Machine-learning estimates, not calculations

cubic Ca(111) grown on orthorhombic ZrTe5(010) by ML-predicted r²SCAN+rVV10 => separation work 1.94 J/m^2
hexagonal Zr2InN(10-10) grown on hexagonal HfB2(10-11) by ML-predicted r²SCAN+rVV10 => separation work 1.95 J/m^2